Learned estimates of DFT results for known or invented materials.

| Compound | Symmetry | Functional | Result |
|---|---|---|---|
| RbMnMo2O8 | P-3m1 | ML-r²SCAN+U | energy gain of the FM state over the most stable alternative spin configuration 0 meV per magnetic atom |
| copper dialuminide (101)/magnesium(0001) stack | - | ML-r²SCAN+rVV10 | contact potential V_c 0.76 eV |
| orthorhombic AlHf₅ | Cmmm, no. 65 | ML-DFT (r2SCAN) | absorptance averaged over the solar spectrum in the opaque limit 38.3 % |
| AgRuS2 | R-3m | ML-DFT (r2SCAN) | speed of sound (transverse waves) 2.06 km s⁻¹ |
| orthorhombic MoSb₃Sr₂ | Immm, no. 71 | ML-DFT (r2SCAN) | L* value 70.4 |
| Na5AgSe3F7 | Pnma | ML-DFT (r2SCAN) | hyperbolic spectral bandwidth Δ(ħω) 0.925 eV |
| orthorhombic Br₃KMn | Pnma, no. 62 | ML-r²SCAN+U shifted to the HSE06 gap | limiting efficiency of a 0.5-micrometre-thick solar cell based on the direct absorption spectrum 0.0 % |
| orthorhombic Cl₂S₂U | Pnma, no. 62 | ML-DFT (r2SCAN) | m_h* along c 14.3 m_0 |
| triclinic MoO₆YZn₂ | P1̄, no. 2 | ML-r²SCAN shifted to the HSE06 gap | direct optical absorption onset E_onset at 10 μm⁻¹ 3.03 eV |
| MgPd8Ga2 | C2/m | ML-DFT (r2SCAN) | σ_abs/V for a small spherical nanoparticle in water at λ = 400–700 nm 19.5 μm²/μm³ |
| trigonal CrO₆WZn | P3̄1c, no. 163 | ML-r²SCAN+U shifted to the HSE06 gap | c-axis refractive index at 589 nm 2.60 |
| monoclinic DyInP₂S₆ | P2₁, no. 4 | ML-r²SCAN+rVV10 | cell volume per atom 22.8 Å³/atom |